According to ML-r²SCAN, the monoclinic Li₅Ag₆Sb(1 2 2̄) surface (P2/m, No. 10) has a work function Φ of 3.74 eV. At the ML-r²SCAN level, the cubic VNi₂₀Al₂B₆(3 3 1) surface (Fm3̄m, No. 225) shows a ΔE_OH* (r2SCAN) of -1.14 eV. At the ML model of a dielectric-dependent hybrid + spin-orbit coupling level, the interface of CaSn₀.₂₅Zr₀.₇₅O₃ with NaNb₀.₇₅Ta₀.₂₅O₃ (substrate: NaNbO₃(001)) (remark: this method failed a lab check) shows a VBM of CaZr₀.₇₅Sn₀.₂₅O₃ relative to NaTa₀.₂₅Nb₀.₇₅O₃ of -0.30 eV. At the ML-r2SCAN+rVV10 level, melt-quenched amorphous As₂₂Si₃Te₇₅ (remark: a learned potential made the glass) shows a material density of 5.44 g/cm^3. According to ML-r2SCAN+rVV10 with HSE06 band edges, hexagonal InGaO₃(101̄2) deposited on cubic CdTe(100), lattice match 2 has a VBM of InGaO₃ relative to CdTe of -3.02 eV. At the ML-r2SCAN+rVV10 with HSE06 band edges level, cubic LaMg₂(100)/cubic MgS(100) (remark: this method failed a lab check) shows a φBn of 0.82 eV. At the ML-r²SCAN level, the (001) surface of Ba3Be2ZnSi3 (Cmcm) shows a work function Φ of 1.68 eV. At the ML-r2SCAN+rVV10 with HSE06 band edges level, the Cu(110)/single-layer MoS₂ contact (remark: this method failed a lab check) shows a φBn of 0.49 eV. According to ML-r²SCAN, tetragonal LaSm₃Al₈Cl₄O₁₆ (P4/mmm, No. 123) has a static dielectric constant κ of 13.4. According to ML-r2SCAN with HSE06 band edges, TiCu on 4H-SiC(000-1) (remark: this method failed a lab check) has a φBn of 1.04 eV. At the ML-r²SCAN level, YZr2WOs5 (C2221) shows an estimated bandgap energy of 0.00 eV. According to ML-HSE, tetragonal Ge₃Sb₄O₁₆ (P4̄, No. 81) has an estimated bandgap energy of 3.17 eV. At the ML-r2SCAN on a learned potential's paths level, v_Ta migration in cubic Ta₃Al (Pm3̄n, No. 223) (path: the easiest) shows a barrier height for migration of 0.70 eV. At the ML-r2SCAN+rVV10 level, amorphous Sr60La40 oxide (remark: a learned potential made the glass) shows a modulus of elasticity of 57 GPa. According to ML-r2SCAN+rVV10, cubic Cs₂AgLuBr₆ (Fm3̄m, No. 225) (remark: without LO-TO splitting) has a highest Γ-point phonon frequency of 193 cm-1. At the ML-r²SCAN level, a film of Zr₃Cu₄Si₂ on GaAs(001) shows an interfacial energy γ of 0.27 J/m2.